Neural-network predictions for materials that may not exist (not first-principles results):

[ML-r2SCAN+rVV10 with HSE06 band edges] ThOTe(001)/InTaO4(110) heterojunction: band offset VBM(film) − VBM(substrate) = 2.39 eV
[ML-r2SCAN+rVV10] amorphous Ge21Sb68Bi11 (remark: a learned potential made the glass): modulus of elasticity in tension = 35.5 GPa
[ML-r2SCAN+rVV10] AuGa5Te8 (P-42m, no. 111): elastic shear modulus = 19.9 GPa
[ML-r2SCAN+rVV10] Pnnm CuSe2(010) on Cmcm InI(010) (remark: this method failed a lab check): ideal work of separation = 0.35 J m⁻²
[ML-DFT-r2SCAN] (11-22)-oriented Sn2SiBSe surface (P-6m2, no. 187): work function φ = 4.50 eV
[ML-DFT-r2SCAN] InAsSb3 (P2_1/c, no. 14): K0 = 29.7 GPa
[ML-r2SCAN+rVV10 with HSE06 band edges] SrO(100) with a Nb2Se3(10-1) overlayer (remark: this method failed a lab check): electron barrier height = 3.75 eV
[ML-r2SCAN+U] (01-11)-oriented Cu2PdSO4 surface (P-3m1, no. 164), from the bulk band edges: ionisation energy = 5.42 eV
[ML-DFT-r2SCAN] (0 0 1)-oriented CuNi2(AsO4)2 surface (P-1, no. 2), from the bulk band edges: ionisation energy = 7.03 eV
[ML-DFT-r2SCAN] crystalline VAlC2/HfO2 gate stack, interfacial oxygen 7 nm⁻² (remark: a learned potential made the glass; this method failed a lab check): effective metal work function = 4.13 eV
[ML-DFT-r2SCAN] Ba4Sr2TaZnO8 (Pnma): formation energy per atom = -2.71 eV atom⁻¹
[ML-DFT-r2SCAN] film of Lu on GaN(000-1): interfacial energy γ = -3.98 J m⁻²
[ML-r2SCAN+rVV10] Mo2ZnAl (Pnma, no. 62): formation energy per atom = -0.10 eV atom⁻¹
[ML-DFT-r2SCAN] MnCo3Ga2 (P4/nmm, no. 129): estimated energy gap = 0.00 eV
[ML-DFT-r2SCAN] IrSi3P3 (P4/mmm, no. 123): elastic shear modulus = 95 GPa
[ML-DFT-r2SCAN] Hf (hafnium) (P6_3/mmc, no. 194), isolated Ge impurity: heat of solution with respect to the pure elemental solute = -0.63 eV
[ML-HSE06 + SOC] Ge–Si1−xSnx (x = 0.9375) heterointerface, pseudomorphic on Si0.3125Ge0.6875(001) (remark: this method failed a lab check): band offset CBM(second layer) − CBM(first layer) = -0.17 eV
[ML-DFT-r2SCAN] Sc5Ta2N8 (Cmcm, no. 63): elastic shear modulus = 153 GPa
[ML-DFT-r2SCAN] crystalline TcWC2/ZrO2 gate stack (remark: a learned potential made the glass): rigid work of separation = 1.58 J m⁻²
[ML-r2SCAN+rVV10] SiTe2(10-10) on top of Ag2SO4(001) (remark: this method failed a lab check): ideal work of separation = 0.49 J m⁻²
[ML-DFT-PBEsol] (3 3 1)-oriented ScNbRu2 surface (Fm-3m, no. 225): surface formation energy = 2.72 J m⁻²
[ML-r2SCAN+rVV10] Cu(001) in contact with LaInO3(010) (remark: this method failed a lab check): ideal work of separation = 2.13 J m⁻²
[ML-DFT-HSE06] AgInW2O8 (silver indium tungstate) (P2/c, no. 13), interstitial H (remark: further charges may be stable): (+1/0) level relative to the valence band maximum = 2.75 eV
[ML-DFT-r2SCAN] CsHSeO4 (caesium hydrogen selenate) (P2_1/c, no. 14), T/K = 300: lattice thermal conductivity κ_pure of isotopically pure material = 0.60 W/(m·K)
[ML-DFT-r2SCAN] Hf2Zr4ZnRu2 (R-3m): ρ(300 K) = 51 uOhm cm
[ML-DFT-HSE06] C14H20BN (P2_1/m, no. 11): estimated energy gap = 4.41 eV
[ML-r2SCAN and r2SCAN+rVV10] GaAl2As3 (P222_1, no. 17): static dielectric constant = 11.2
[ML-DFT-r2SCAN] BiNbO4 (P-1), Bi and Nb on each other's sites, charge: 0: antisite pair formation energy (nearby sites) = 1.94 eV
[ML-r2SCAN+rVV10] bilayer As2S3 (remark: this method failed a lab check): W_sep = 0.261 J m⁻²
[ML-DFT-r2SCAN] GaTaO4 (gallium tantalate) (Cmmm, no. 65), (1 1 1) slab, from the bulk band edges: ionisation energy = 7.30 eV
[ML-DFT-r2SCAN] Al5Fe7PdAu (P-3m1, no. 164): ωp = 4.42 eV
[ML-DFT-HSE06] Rb2Y2SeS3 (P-1): estimated energy gap = 3.10 eV